{"formula": "FePtB2", "sg": "Amm2", "xc": "ML-r2SCAN", "cell volume per atom [Å^3/atom]": 9.78}
{"formula": "Cu6HfO11", "sg": "Cmc21", "xc": "ML-PBE0", "cell volume per atom [Å^3/atom]": 9.99}
{"formula": "LiGaGeSe4", "sg": "P1", "xc": "ML-r²SCAN+rVV10", "cell volume per atom [Å^3/atom]": 24.8}
{"formula": "MgNiTe9", "sg": "P63/mmc", "xc": "ML-r2SCAN", "cell volume per atom [Å^3/atom]": 29.2}
{"formula": "Al5As3Se3", "sg": "Fddd", "xc": "ML-HSEsol", "cell volume per atom [Å^3/atom]": 23.8}
{"formula": "SrRu(AuO3)2", "sg": "P-3", "xc": "ML-r2SCAN", "cell volume per atom [Å^3/atom]": 14.9}
{"formula": "ScGdO2", "sg": "R-3m", "xc": "ML-HSE06", "cell volume per atom [Å^3/atom]": 16.3}
{"formula": "KRbGa2As2S7", "sg": "Imm2", "xc": "ML-r2SCAN", "cell volume per atom [Å^3/atom]": 28.1}
{"formula": "Mg6Ta2In3Ag15Ir14", "sg": "P4/mmm", "xc": "ML-r²SCAN+rVV10", "cell volume per atom [Å^3/atom]": 16.2}
{"formula": "K6NiPd5F21", "sg": "C2", "xc": "ML-r²SCAN+U", "cell volume per atom [Å^3/atom]": 15.5}
{"formula": "Zr3CdO", "sg": "Cmcm", "xc": "ML-vdW-DF-cx", "cell volume per atom [Å^3/atom]": 17.6}
{"formula": "Zr2Co2Ir2ZnAl", "sg": "P-4m2", "xc": "ML-r2SCAN", "cell volume per atom [Å^3/atom]": 15.0}
{"formula": "TeSe2O6", "sg": "Fdd2", "xc": "ML-r2SCAN", "cell volume per atom [Å^3/atom]": 16.0}
{"formula": "Tl3CuO3", "sg": "P21/c", "xc": "ML-r²SCAN+U", "cell volume per atom [Å^3/atom]": 19.6}
{"formula": "La2TcO5", "sg": "I4/m", "xc": "ML-r2SCAN", "cell volume per atom [Å^3/atom]": 14.9}
{"formula": "Ni7Pd3", "sg": "C2/m", "xc": "ML-r2SCAN", "cell volume per atom [Å^3/atom]": 12.0}
{"formula": "InAl2P3", "sg": "Cc", "xc": "ML-r²SCAN+rVV10", "cell volume per atom [Å^3/atom]": 22.0}
{"formula": "Hf7SnSe8O8", "sg": "P2/m", "xc": "ML-r²SCAN+rVV10", "cell volume per atom [Å^3/atom]": 17.9}
{"formula": "Cs3K2NpO6", "sg": "C2/m", "xc": "ML-r2SCAN", "cell volume per atom [Å^3/atom]": 21.0}
{"formula": "Ba2InNpO6", "sg": "P21/c", "xc": "ML-r2SCAN", "cell volume per atom [Å^3/atom]": 15.7}
{"formula": "C12H18ClIrO", "sg": "P-1", "xc": "ML-r²SCAN+rVV10", "cell volume per atom [Å^3/atom]": 8.98}
{"formula": "Be4Ga6O12S", "sg": "I-43m", "xc": "ML-r2SCAN", "cell volume per atom [Å^3/atom]": 11.4}
{"formula": "Y4Sc12PPt3Se9N3", "sg": "P1", "xc": "ML-r2SCAN", "cell volume per atom [Å^3/atom]": 19.4}
{"formula": "NiYCo2N2", "sg": "P-4m2", "xc": "ML-r2SCAN", "cell volume per atom [Å^3/atom]": 11.5}
{"formula": "Ca3FeSi2O8", "sg": "P2/c", "xc": "ML-PBEsol", "cell volume per atom [Å^3/atom]": 11.9}
{"formula": "Ta4SbPd4Au3", "sg": "C2/m", "xc": "ML-r2SCAN", "cell volume per atom [Å^3/atom]": 17.2}
{"formula": "TbNiSi", "sg": "Pnma", "xc": "ML-r2SCAN", "cell volume per atom [Å^3/atom]": 17.0}
{"formula": "Fe2OsAl", "sg": "F-43m", "xc": "ML-r2SCAN", "cell volume per atom [Å^3/atom]": 12.6}
{"formula": "AgNbO3", "sg": "Cmcm", "xc": "ML-r²SCAN+rVV10", "cell volume per atom [Å^3/atom]": 11.9}
{"formula": "Ta5Se2", "sg": "I4/mmm", "xc": "ML-r2SCAN", "cell volume per atom [Å^3/atom]": 19.1}
{"formula": "Zn3BaF5", "sg": "Cmmm", "xc": "ML-r²SCAN+U", "cell volume per atom [Å^3/atom]": 15.4}
{"formula": "Y5Te6S2", "sg": "P4332", "xc": "ML-r²SCAN+rVV10", "cell volume per atom [Å^3/atom]": 32.6}